# Neural-network predictions for materials that may not exist (not calculations)

Formula & Symmetry & System & Theory & Remark & Result \\
\hline
cobalt monogermanide (110)/KYS$_2$ (10$\bar{1}$4) Schottky contact & - & - & ML-r2SCAN+rVV10 with HSE06 band edges & this method failed a lab check & E$_c$ − E$_F$ at the interface 1.12 eV \\
Ba$_8$Au$_5$ & #38 & - & ML-r2SCAN+rVV10 & - & shear modulus 8.0 GPa \\
Ti$_2$Pt & #139 & neutral vacant Ti site, Ti-rich & ML-DFT (r2SCAN) & - & defect formation enthalpy ΔH$_f$ 2.59 eV \\
barium nickelate (11$\bar{2}$0) grown on bismuth germanate (110) & - & - & ML-r2SCAN+rVV10 with HSE06 band edges & - & E$_v$(BaNiO$_3$) - E$_v$(Bi$_4$Ge$_3$O$_{12}$) -0.38 eV \\
Cs$_2$C$_2$O$_4$ (cesium oxalate) & #14 & Te-for-O substitution & ML-hybrid DFT (HSE06) & further charges may be stable & trap level E$_t$ − E$_v$ (+1/0) 1.45 eV \\
MnTa3Se6 & P6322 & - & ML-hybrid DFT (HSE06) & - & estimated band gap 0.00 eV \\
titanium monotelluride/silicon (110) Schottky junction, with Li segregated at the interface & - & - & ML-r2SCAN with HSE06 band edges & this method failed a lab check & E$_c$ − E$_F$ at the interface 0.33 eV \\
Ag2CdSnTe4 & I-4 & - & ML-DFT (r2SCAN) & - & r2SCAN electronic dielectric constant 11.2 \\
Zn$_4$Ti$_5$Th$_6$Te & #6 & - & ML-r2SCAN+rVV10 & - & K$_0$ 80 GPa \\
hafnium silicate/crystalline Hf$_3$TaN$_4$ interface, interfacial oxygen 7 nm⁻² & - & - & ML-DFT (r2SCAN) & a learned potential made the glass; this method failed a lab check & WF_eff 4.50 eV \\
Sr2GaGe & P21/m & - & ML-DFT (r2SCAN) & - & heat of formation -0.64 eV atom⁻¹ \\
In$_2$O$_3$–SnO$_2$–GeO$_2$ glass (43.9 mol% In$_2$O$_3$, 43.2 mol% SnO$_2$, 12.9 mol% GeO$_2$) & - & - & ML-r2SCAN+rVV10 & a learned potential made the glass & mass per unit volume 6.60 g cm⁻³ \\
copper (111) coating on lead(II) oxide (001) & - & - & ML-r2SCAN+rVV10 with HSE06 band edges & - & E$_c$ − E$_F$ at the interface 0.68 eV \\
Lu$_6$PtRh$_5$(021) surface & #65 & - & ML-DFT (r2SCAN) & - & γ$_{surf}$ 1.63 J/m^2 \\
P21/c La2SiO5(10-1) on I-42d CuInS2(101) & - & - & ML-r2SCAN+rVV10 & this method failed a lab check & ideal work of separation (W$_{sep}$) 0.79 J/m^2 \\
Rb$_2$CuV$_2$O$_4$(AsO$_4$)$_2$ & #14 & - & ML-DFT (r2SCAN) & - & average electron effective mass 16.3 m₀ \\